# A fitted model's guesses for materials that may not exist (not first-principles results)

Task: estimate the ML-HSE06 on a learned potential's paths result for V_C migration in C₁₄H₂₀O₃S (C2, #5) (ion charge: 2, path: the easiest).
Answer: migration barrier 0.97 eV

Task: estimate the ML-HSE result for Ca3NiH (Cmcm).
Answer: predicted band-gap energy 0.00 eV

Q: What does ML-HSE give for Al on Ge's site in GeSi3O8 (P3221) (remark: further charges may be stable)?
A: The E(0/−1) - E_VBM is 1.42 eV.

Task: estimate the ML-r²SCAN result for the V_F (q = 0) defect in F₂Na₂OZn (Cmc2₁, #36) (F-rich growth conditions).
Answer: formation enthalpy 5.79 eV

Q: What does ML-r²SCAN with HSE06 band edges give for the V_P defect in niobium oxide phosphate (P4₂/m, #84) (remark: further charges may be stable)?
A: The E(0/−1) - E_VBM is 2.15 eV.

Task: estimate the ML-GGA-PBEsol result for N₃Ni₄STe₄ (P2₁/c, #14).
Answer: room-temperature resistivity 57 micro-ohm cm

Task: estimate the ML-r²SCAN+rVV10 with HSE06 band edges result for the Sc_Al defect in AlCdSbTe (R3m, #160) (under the most favorable growth conditions for the defect) (remark: further charges may be stable).
Answer: formation energy (EF = Eg/2) 1.41 eV

Q: What does ML-r²SCAN give for the V_Si (q = 0) defect in Cu₅InSi (P4/mmm, #123) (Si-rich growth conditions)?
A: The formation enthalpy is 1.31 eV.

Task: estimate the ML-r²SCAN result for amorphous Pb59Ir41 oxide (remark: a learned potential made the glass).
Answer: low-frequency dielectric constant 19.5

Q: What does ML-r²SCAN give for AlCuGa₂Ir₂Ti₂ (P4̄m2, #115)?
A: The incompressibility is 195 GPa.

Task: estimate the ML-r²SCAN result for the (010) surface of Ac3GaO6 (Cmc21) (from the bulk band edges).
Answer: ionization energy 5.36 eV

Q: What does ML-r²SCAN+rVV10 give for amorphous Ge46Sb19Se35 (remark: a learned potential made the glass)?
A: The Young's modulus E is 36.9 GPa.

Q: What does ML-r²SCAN+rVV10 with HSE06 band edges give for the RuAl (110)/CaSnO₃ (001) interface?
A: The n-SBH is 0.55 eV.

Q: What does ML-r²SCAN give for a Be₆Hf₂Zr(112̄6) slab (P6/mmm, #191)?
A: The γ_surf is 2.39 J/m^2.

Task: estimate the ML model of a learned potential result for glassy Ga₂O₃-SrO-La₂O₃ (molar ratio 49.6:40:10.4).
Answer: dens. 4.53 g/cm3

Q: What does ML-r²SCAN give for Ca₉H₂Pd₆ (R3̄, #148)?
A: The enthalpy of formation is -0.59 eV/atom.

Q: What does ML-r²SCAN give for Zr3MoC4 (Cmmm)?
A: The shear modulus G is 186 GPa.

Task: estimate the ML-r²SCAN with HSE06 band edges result for Al vacancy in Al2SnSe (I-42d) (in the growth that favours it most) (remark: further charges may be stable).
Answer: formation energy (EF = Eg/2) 1.67 eV

Q: What does ML-HSE give for GdAgGa (F-43m)?
A: The predicted band-gap energy is 0.00 eV.

Q: What does ML-HSE give for Al₁₂Mn₂Mo₄O₂₇ (C2/m, #12)?
A: The electronic dielectric constant is 3.81.

Q: What does ML-r²SCAN+rVV10 give for Ca₃Ge₂K₂O₂Te₄ (R3̄m, #166) (remark: without LO-TO splitting)?
A: The highest optical phonon frequency at Γ is 566 cm^-1.

Task: estimate the ML-r²SCAN result for CoGe₂IrV₂ (Cc, #9).
Answer: predicted band-gap energy 0.64 eV

Task: estimate the ML-r²SCAN on a learned potential's paths result for V_O migration in LiO₂Rb (C2/m, #12) (ion charge: -2, path: the easiest).
Answer: migration barrier 0.89 eV

Q: What does ML-r²SCAN give for an AgNi(112̄3) slab (R3̄m, #166)?
A: The work function is 4.47 eV.

Q: What does ML-r²SCAN give for paired Pt-on-Zr and Zr-on-Pt antisites in P₃Pt₅Zr (P2₁/m, #11) (charge: 0)?
A: The E_f (close antisite pair) is 2.43 eV.

Q: What does ML-r²SCAN give for C₁₅Mo₁₄Ta₃Ti₈ (R3m, #160)?
A: The incompressibility is 279 GPa.

Q: What does ML-r²SCAN give for a gallium germanium telluride(213̄0) slab (P6₃mc, #186)?
A: The ionization energy is 5.00 eV.

Task: estimate the ML-r²SCAN result for paired Ba-on-Zr and Zr-on-Ba antisites in Ba₅S₁₂Zr₃ (P6̄2m, #189) (charge: 0).
Answer: E_f (close antisite pair) 2.61 eV

Task: estimate the ML-r²SCAN result for the MoTa₃/a-ZrO₂ interface, with 7 O/nm² at the interface (remark: a learned potential made the glass; this method failed a lab check).
Answer: effective work function (EWF) 4.02 eV

Task: estimate the ML-HSE06 + spin-orbit coupling result for the GaP₁₋ₓSbₓ (x = 0.6875)/InₓAl₁₋ₓAs (x = 0.4375) heterojunction grown on InP(110) (remark: this method failed a lab check).
Answer: valence band offset ΔEv (positive if lower in In₀.₄₃₇₅Al₀.₅₆₂₅As) 0.78 eV

Q: What does ML-r²SCAN give for LiTe₂V (Pbam, #55)?
A: The room-temperature resistivity is 154 micro-ohm cm.

Task: estimate the ML model of a dielectric-dependent hybrid + spin-orbit coupling result for β-Al1.25In0.25Ga0.5O3/β-AlIn0.5Ga0.5O3 on β-Al1.5In0.25Ga0.25O3(010) (remark: this method failed a lab check).
Answer: valence band offset ΔEv (positive if lower in β-AlIn₀.₅Ga₀.₅O₃) -0.13 eV